Estimated by a model fitted to DFT

With ML-estimated r2SCAN+rVV10, we obtain for Fm-3m LaMg3(111) on Pmn21 WTe2(001) an interfacial work of separation of 1.16 J/m². With ML-estimated r2SCAN+rVV10, we obtain for P42/nmc Nb4O5(100) on Fm-3m Na2O(110) (remark: this method failed a lab check: work of separation) an interfacial work of separation of 2.21 J/m². Calculations on AlInN2 (100) [Pmc2_1] [wurtzite (11-20)] grown on LaScO3 (001) [Pnma] with ML-estimated r2SCAN+rVV10 yield an interfacial work of separation of 2.52 J/m². With ML-estimated r2SCAN+rVV10, we obtain for NiAs (10-10) [P6_3/mmc] grown on Rh (111) [Fm-3m] an interfacial work of separation of 3.04 J/m². Calculations on PdCu3 (111) [Pm-3m] grown on PtIn2 (111) [Fm-3m] with ML-estimated r2SCAN+rVV10 yield an interfacial work of separation of 2.27 J/m². With ML-estimated r2SCAN+rVV10, we obtain for Pd2Si (10-10) [P-62m] grown on CdS (11-20) [P6_3mc] (remark: this method failed a lab check: work of separation) an interfacial work of separation of 1.25 J/m². Calculations on PbS (110) [Fm-3m] grown on GeS (001) [Pnma] with ML-estimated r2SCAN+rVV10 yield an interfacial work of separation of 0.39 J/m². Calculations on TaP (001) [I4_1md] grown on ZnSe (110) [F-43m] with ML-estimated r2SCAN+rVV10 (remark: this method failed a lab check: work of separation) yield an interfacial work of separation of 2.32 J/m². With ML-estimated r2SCAN+rVV10, we obtain for R32 Ni3Se2(10-11) on C2/m CoGe(110) an interfacial work of separation of 1.84 J/m². With ML-estimated r2SCAN+rVV10, we obtain for LaGa2 (10-11) [P6/mmm] grown on SrP (10-10) [P-62m] (remark: this method failed a lab check: work of separation) an interfacial work of separation of 1.43 J/m². With ML-estimated r2SCAN+rVV10, we obtain for InNbO4 (110) [P2/c] grown on GdGaO3 (100) [Pnma] an interfacial work of separation of 2.35 J/m². Calculations on NbC (100) [Fm-3m] grown on CuInO2 (01-12) [R-3m] with ML-estimated r2SCAN+rVV10 (remark: this method failed a lab check: work of separation) yield an interfacial work of separation of 1.84 J/m². With ML-estimated r2SCAN+rVV10, we obtain for NdGa2 (10-12) [P6/mmm] grown on CrB (010) [Cmcm] an interfacial work of separation of 3.73 J/m². With ML-estimated r2SCAN+rVV10, we obtain for HfSi (110) [Pnma] grown on Ba3GeO (010) [Pnma] (remark: this method failed a lab check: work of separation) an interfacial work of separation of 1.57 J/m². Calculations on CrO2 (100) [P4_2/mnm] grown on HoS (100) [Fm-3m] with ML-estimated r2SCAN+rVV10 yield an interfacial work of separation of 2.72 J/m². With ML-estimated r2SCAN+rVV10, we obtain for LaGa2 (10-12) [P6/mmm] grown on AlSb (100) [F-43m] (remark: this method failed a lab check: work of separation) an interfacial work of separation of 1.7 J/m².